# ML estimates

compound, method, remark, refractive index at 633 nm
"glassy HfLaTaOxNy (Hf:La:Ta = 40:38:22, O:N = 75:25)", ML-r2SCAN with HSE06's shift, a learned potential made the glass; this method failed a lab check, 2.25
glassy Zn0.76B0.12La0.12O1.12, ML-r2SCAN with HSE06's shift, a learned potential made the glass; this method failed a lab check, 1.97
glassy Si0.54Pb0.46O1.54, ML-r2SCAN with HSE06's shift, a learned potential made the glass; this method failed a lab check, 1.89
glassy Ti0.78Zr0.14B0.08O1.96, ML-r2SCAN with HSE06's shift, a learned potential made the glass; this method failed a lab check, 2.34
amorphous Te38Pb34La16Al12 oxide, ML-r2SCAN with HSE06's shift, a learned potential made the glass; this method failed a lab check, 2.12
amorphous Si56Te29Ta9Al6 oxide, ML-r2SCAN with HSE06's shift, a learned potential made the glass; this method failed a lab check, 1.74
amorphous B49N33C18 at 3.137 g/cm³, ML-r2SCAN with HSE06's shift, a learned potential made the glass; this method failed a lab check, 2.58
glassy Sn0.9In0.08La0.02O1.95, ML-r2SCAN with HSE06's shift, a learned potential made the glass; this method failed a lab check, 2.09